Crystal	Space group	Method	Remark	Result
RhSi on β-Ga2O3(001)	-	ML-r2SCAN	-	interface energy 1.32 J/m²
Fr₄BeI₂Br	P2/m, monoclinic	ML-r2SCAN+rVV10	-	mean electron mass 0.44 electron masses
monolayer MoSe2 on Pb(111)	-	ML-r2SCAN+rVV10 with HSE06 band edges	this method failed a lab check	electron barrier 0.48 eV
Ba₄NiSb₃O₁₂	Im3̄m, cubic	ML-HSE06	-	estimated band gap 0.00 eV
platinum indium germanide (Pt₇InGe₂)	I4/mmm, tetragonal	ML-r2SCAN	-	energy of formation -0.42 eV per atom
RuAl (110) on PdSi (011)	-	ML-r2SCAN+rVV10	this method failed a lab check	work of separation 3.36 J/m²
AgHgGaTe3	C2221	ML-r2SCAN	-	bulk modulus 43.5 GPa
Co2Si on ZnO(10-10)	-	ML-r2SCAN with HSE06 band edges	this method failed a lab check	electron barrier -0.12 eV